Machine-learning estimates, not calculations

surrogate r²SCAN+rVV10 run on NiGe(001) on Nb₃S₄(112̄0) finished: work of separation = 1.46 J/m^2
surrogate r²SCAN+rVV10 run on ScAl₃(110) on KTbS₂(101̄4) (remark: this method failed a lab check: work of separation) finished: work of separation = 1.18 J/m^2
surrogate r²SCAN+rVV10 run on I41md NbAs(001) on I4/mmm Sr4As2O(001) (remark: this method failed a lab check: work of separation) finished: work of separation = 1.57 J/m^2
surrogate r²SCAN+rVV10 run on NiTe₂(0001) on RbTmO₂(101̄1) (remark: this method failed a lab check: work of separation) finished: work of separation = 0.37 J/m^2
surrogate r²SCAN+rVV10 run on TiAl₃(101) on Ag₂BaSnSe₄(001) (remark: this method failed a lab check: work of separation) finished: work of separation = 1.87 J/m^2
surrogate r²SCAN+rVV10 run on Pm-3m Sr3BiN(110) on P4/mbm KAlF4(001) finished: work of separation = 0.52 J/m^2
surrogate r²SCAN+rVV10 run on GeSe(001) on GdGaO₃(001) finished: work of separation = 0.62 J/m^2
surrogate r²SCAN+rVV10 run on Fd-3m ScNi2(111) on P63/mmc TiSe(10-10) finished: work of separation = 2.34 J/m^2